Values estimated by a neural network for known or invented materials (not first-principles results):

formula	space group	case	method	remark	result
KPrGeS4	P21	(001) surface, from the bulk band edges	ML-HSE	4f levels left out	valence band maximum below the vacuum level 4.93 eV
BSi₃Y	I4mm	neutral B vacancy (V_B), B-rich regime	ML-r²SCAN	-	energy of formation 0.68 eV
AlBaNbO₅	P4/mmm	-	ML-r²SCAN	-	effective mass (holes) 1.88 m_0
Er4NbIn2Se4	Cmcm	-	ML-r²SCAN+rVV10	-	heat of formation -1.42 eV atom⁻¹
Li2GeO2S	Cmcm	-	ML-r²SCAN+rVV10	-	bulk elastic modulus 62 GPa
non-crystalline 46.9La₂O₃–30.1Al₂O₃–23SiO₂ (mol%)	-	-	ML-r²SCAN	a learned potential made the glass	energy of formation -3.43 eV atom⁻¹
GdSi2 on InAs(001)	-	-	ML-r²SCAN with HSE06 band edges	this method failed a lab check; 4f levels left out	electron injection barrier -0.54 eV
GeNbO₅Rb	C2/c	-	ML-r²SCAN	-	effective mass (holes) 4.1 m_0
Ga6GeP4Te5	C2	-	ML-HSE	-	predicted band-gap energy 0.85 eV
Au₃Hf₃In₄N₇Zr	P2/m	-	ML-r²SCAN	-	shear modulus 49.0 GPa
PtTa32O47	C2	-	ML-r²SCANh	-	heat of formation -2.64 eV atom⁻¹
K2InCl3	Pmmn	-	ML-r²SCAN	-	optical dielectric constant 2.94
β-Al₀.₅In₀.₂₅Ga₁.₂₅O₃/β-AlIn₀.₂₅Ga₀.₇₅O₃ interface on a (001) β-In₀.₂₅Ga₁.₇₅O₃ substrate	-	-	an ML model of a dielectric-dependent hybrid + spin-orbit coupling	this method failed a lab check	CBM of β-AlIn₀.₂₅Ga₀.₇₅O₃ relative to β-Al₀.₅In₀.₂₅Ga₁.₂₅O₃ 0.32 eV
Mn	I-43m	dilute Sb solute	ML-r²SCAN	-	solution energy relative to the elemental solute -0.29 eV
BaNi₄Si₁₂	Im3̄	-	ML-r²SCAN	-	bulk elastic modulus 125 GPa
As₂Ca₆CsGe₂K	P2/m	native Cs interstitial (Csᵢ), growth conditions giving the lowest defect formation energy	ML-r²SCAN with HSE06 band edges	further charges may be stable	defect formation enthalpy with the Fermi energy at midgap 1.12 eV